ML-HSE06 + SOC predicts that a GaSb/CdSTe (Te content 6.25%) heterostructure (substrate: InP(001)) (remark: this method failed a lab check) has a valence-band offset (first layer minus the second layer) of 1.89 eV.
ML-r2SCAN+rVV10 predicts that Ir(100) (Fm-3m) grown on Au(110) (Fm-3m), lattice match 4 (remark: this method failed a lab check) has a work of interfacial separation of 3.58 J/m².
an ML model of a learned potential predicts that a-Si0.56Ti0.44O1.53N0.313 has a density (d) of 3.05 g cm⁻³.
ML-DFT-HSE06 gives tetragonal Y2Mg6Bi2Te3Se9 [P4/mmm] a high-frequency dielectric constant of 9.8.